Predictions of a model fitted to DFT for possibly hypothetical materials:

ML-DFT-r2SCAN gives a film of largely disordered NiPb on a-HfO2 (remark: a learned potential made the glass) an unrelaxed W_ad of 0.33 J/m².
ML-DFT-r2SCAN gives a film of CoLu on a-HfO2, with 7 interfacial O atoms per nm² (remark: a learned potential made the glass) an unrelaxed W_ad of 3.63 J/m².
ML-DFT-r2SCAN gives a film of Bi3Ti on a-HfO2, with 7 interfacial O atoms per nm² (remark: a learned potential made the glass) an unrelaxed W_ad of 3.11 J/m².
ML-DFT-r2SCAN gives a film of largely disordered Al3Hf on a-ZrO2, with 4.5 interfacial O atoms per nm² (remark: a learned potential made the glass) an unrelaxed W_ad of 3.30 J/m².
ML-DFT-r2SCAN predicts that a film of AgNb on a-ZrO2, with 7 interfacial O atoms per nm² (remark: a learned potential made the glass) has an unrelaxed W_ad of 2.91 J/m².
ML-DFT-r2SCAN predicts that a film of Pb3Sn on a-HfO2, with 4.5 interfacial O atoms per nm² (remark: a learned potential made the glass) has an unrelaxed W_ad of 2.47 J/m².
ML-DFT-r2SCAN gives a film of TaV on a-ZrO2 (remark: a learned potential made the glass) an unrelaxed W_ad of 3.86 J/m².
ML-DFT-r2SCAN predicts that a film of crystalline Pd3Mo on a-HfO2, with 7 interfacial O atoms per nm² (remark: a learned potential made the glass) has an unrelaxed W_ad of 2.58 J/m².